Estimated by a model fitted to DFT

GaAs [F-43m], Hf on interstitial sites in the +4 charge state, zinc-blende | ML-r2SCAN | kinetic barrier to long-range diffusion 2.29 eV
ZrO2 [P42/nmc], Cd migration by the interstitial mechanism, tetragonal, charge 0 | surrogate r2SCAN | rate-limiting migration barrier 1.23 eV
InP [F-43m], Au atom at an interstitial site carrying total charge +1, zinc-blende | ML-predicted r2SCAN | hopping barrier for long-range diffusion 0.67 eV
3C-SiC, mobile interstitial Ru, q = 0 | ML-r2SCAN | long-range migration barrier 2.27 eV
Cu2O [Pn-3m], S interstitial in charge state +2, cuprite | surrogate r2SCAN | long-range migration barrier 0.64 eV
ZnTe [F-43m], interstitial Sn atom in charge state 0, zinc-blende | ML-HSE06 | energy barrier for diffusion (excluding formation) 0.76 eV
YOF, interstitial Mn atom [0], rhombohedral | surrogate r2SCAN | rate-limiting migration barrier 1.92 eV
Si2N2O [Cmc21], Se migration by the vacancy mechanism, orthorhombic, on N's site, paired with a vacancy of N, charge 0 | estimated r2SCAN | energy barrier for diffusion (excluding formation) 4.7 eV
Si3N4, +3 state of diffusing Re interstitials, β-phase | surrogate HSE06 | rate-limiting migration barrier 0.89 eV
In2O3, Mo atom at an interstitial site with charge +1, bixbyite | ML-predicted r2SCAN | migration energy 1.59 eV
TiO2 [I41/amd], interstitial Ru diffusion, anatase, charge 0 | surrogate HSE06 | migration barrier 1.36 eV
wurtzite ZnO, interstitially diffusing S, q = -2 | estimated r2SCAN | energy barrier for diffusion (excluding formation) 1.07 eV